formula; symmetry; method; hole polaron binding energy [meV]
KY₆SbTe₂Se₆; P2; ML-r2SCAN+rVV10 and r2SCAN; 35
V₂Sn₃S₁₂; R32; ML-r2SCAN+rVV10 and r2SCAN; 36
C₆H₁₂Cl₂GeSe₂; Cmc2₁; ML-r2SCAN+rVV10 and r2SCAN; 65
GeSeS; Cmmm; ML-r2SCAN+rVV10 and r2SCAN; 27.7
Rb2Tl3As5O15; P2/c; ML-r2SCAN+rVV10 and r2SCAN; 227
BaRh2O4; Fd-3m; ML-r2SCAN meta-GGA; 89
CuHf₂O₅; Cmcm; ML-r2SCAN meta-GGA; 242
Ca₃As₂; P3̄m1; ML-r2SCAN+rVV10 and r2SCAN; 38
CaTiTeO6; P312; ML-r2SCAN meta-GGA; 386
IrGaS₃; Ama2; ML-r2SCAN+rVV10 and r2SCAN; 17.9
YGaSeS; P6̄m2; ML-r2SCAN+rVV10 and r2SCAN; 26.0
Cd₄In₄Ag₄Se₉S₃; Cm; ML-r2SCAN+rVV10 and r2SCAN; 22.0